Neither calculated nor measured, every value below is a machine-learned model's estimate of what the named method would find. Some random noise has been added.

We report the ML-estimated r2SCAN segregation energy (dopant energy at the best interface site minus that inside the semiconductor) for the Cl interstitial at the YGe/Si(001) interface (remark: an idealized interface) as -3.4 eV.
The ML-estimated HSE06 number for the pair binding energy (energy of the isolated neutral defects minus that of the neutral pair) of the nearest-neighbour configuration of the Ru-on-Si substitution and Be at a site normally held by Ge in SiGe (F-43m) is about 0.38 eV.
We report the ML-estimated HSE06 trapping energy (energy released when the neutral cluster binds one more neutral interstitial) for an extra Zn atom between lattice sites held at the vacancy-dopant cluster Ge3V in silicon as about 4.8 eV.
System: the nearest-neighbour configuration of Na at an interstitial site and a vacancy on the Si sublattice in ZrSiO4 (remark: all defects neutral); functional: ML-estimated HSE06; pairwise binding energy: 7.4 eV.
ML-estimated r2SCAN energy of segregation (dopant at the optimal interface site minus dopant in the semiconductor) for the Ti2N (relaxed from COD 1100031)/Ge(111) heterointerface hosting a substitutional Al atom (remark: an idealized interface): -0.59 eV.
With ML-estimated HSE06, the pair binding strength (energy by which the neutral pair lies below its separate neutral constituents) for the 1NN complex of one Zn atom in place of a host Si atom with the W interstitial in Si (Fd-3m) is about 2.1 eV.
For a layer of Rh(001) on a substrate of anti-rutile-type Ti2N(111) with Cl impurities at 4.7e14 cm⁻² sandwiched between them (remark: not checked against measurements), ML-estimated r2SCAN gives the relaxed work of separation (impurity left on the energetically preferred surface) as 0.3 J/m2.
For the Pd(001)-on-rutile-type SnO2(110) interface carrying P at an areal density of 7.0 nm^-2 (remark: this method failed a lab check: a work of adhesion's change between two substrates), ML-estimated r2SCAN+rVV10 gives the work of separation after relaxation as 1.59 J/m2.
Note on Mn on a host lattice site and Mn at an interstitial site side by side in Si: neutral binding energy (referenced to the two isolated neutral defects, positive if pairing is favoured) with ML-estimated HSE06 is 2.5 eV.
Applied to a defect pair in 3C-SiC with the Mn_i defect next to substitutional Bi on the Si site, ML-estimated HSE06 gives the defect binding energy (pair and separate parts all uncharged, positive means bound) as about 0.1 eV.
In ML-estimated HSE06, the pairwise binding energy associated with the S_O substitutional defect and interstitial Fe in adjacent positions in the HfO2 (P21/c) lattice (remark: all defects neutral) is about 0.7 eV.
For the interstitial detachment energy (cost of moving the added interstitial far from the cluster, all species neutral) for the Pd interstitial trapped by the dopant-decorated vacancy Sn3V in silicon, the ML-estimated HSE06 value is about 2.3 eV.
Checked the ML-estimated HSE06 binding energy (cost of moving the two defects far apart, all species neutral) for the Mn interstitial and Nb on the Si sublattice on neighbouring sites in SiGe, ordered as zinc blende (the real alloy is random) and got 1.25 eV.
